Estimates from a network trained on simulations for known or invented materials

We ran ML-DFT (r2SCAN) on the O-terminated diamond (110)–Ti3AlC2 interface and found that its interface energy is -5.55 J/m².
When the diamond (110)–NbIr interface is calculated with ML-DFT (r2SCAN), the interface energy is 4.02 J/m².
We ran ML-DFT (r2SCAN) on the 4H-SiC (000-1)–FeNi interface and found that its interface energy is 2.59 J/m².
When the AlN (10-10)–TiAl interface is calculated with ML-DFT (r2SCAN), the interface energy is 1.90 J/m².
We ran ML-DFT (r2SCAN) on the InGaAs2 (001)–Ru2Si interface and found that its interface energy is 1.12 J/m².
When the BAs (110)–Ti3SiC2 interface is calculated with ML-DFT (r2SCAN), the interface energy is -0.59 J/m².
We ran ML-DFT (r2SCAN) on AuCu3 on O-terminated diamond(110) and found that its interface energy is 2.19 J/m².
We ran ML-DFT (r2SCAN) on the β-Ga2O3 (-201)–ScPt interface and found that its interface energy is -3.09 J/m².
When CaSi on H-terminated diamond(111) is calculated with ML-DFT (r2SCAN), the interface energy is -0.36 J/m².
We ran ML-DFT (r2SCAN) on the CdSe (0001)–Mg2Y interface and found that its interface energy is -1.75 J/m².
We ran ML-DFT (r2SCAN) on the 4H-SiC (000-1)–ZrH interface and found that its interface energy is 1.10 J/m².
When the AlN (0001)–YAg interface is calculated with ML-DFT (r2SCAN), the interface energy is 1.18 J/m².
When the AlN (0001)–V interface is calculated with ML-DFT (r2SCAN), the interface energy is 2.10 J/m².
When the AlSb (001)–ZrMo2 interface is calculated with ML-DFT (r2SCAN), the interface energy is 0.49 J/m².
We ran ML-DFT (r2SCAN) on the GaN (0001)–SrVO3 interface and found that its interface energy is 0.16 J/m².
When the AlP (001)–ZrZn2 interface is calculated with ML-DFT (r2SCAN), the interface energy is 0.35 J/m².